Estimated by a model fitted to DFT

formula  symmetry  system  functional  result
θ-Al2O3  -  Fe on Al's site next to interstitial Cu  ML-predicted HSE06  charge-conserving binding energy for Fe_Al(-1) + Cu_i(0) → Fe_Al–Cu_i(-1) 1.69 eV
zinc-blende InP  -  Na atom occupying an In site next to Si at an In site  ML-HSE06  binding energy (positive if they attract) (Na_In(-2) + Si_In(+1) → Na_In–Si_In(-1)) 0.72 eV
HfZrO4  Pc  Si_Zr substitution beside substitutional Sc on the Hf sublattice, an ordered alloy  surrogate HSE06  pair binding energy at total charge -2 0.06 eV
β-Si3N4  -  complex of a Mg_Si substitution and Nb at a Si site  ML-HSE06  binding energy of the pair in charge state 0 0.93 eV
diamond cubic Si  Fd-3m  cadmium in place of one silicon atom next to a germanium atom occupying a silicon site  estimated HSE06  fixed-charge binding energy (q = -1) 0.12 eV
wurtzite ZnO  -  Re_Zn-K_i complex  ML-predicted HSE06  E_B (neutral) -0.42 eV
hexagonal La2O3  P-3m1  Hf on La's site next to Na on La's site  ML-estimated HSE06  binding energy of the -1 complex 0.48 eV
2H-AlN  -  defect pair of Ga replacing Al and interstitial vanadium  surrogate hybrid DFT (HSE06)  binding energy E_b (Ga(Al)^× + vanadium(i)^••• ⇌ (Ga(Al)-vanadium(i))^•••, > 0 is attractive) 0.07 eV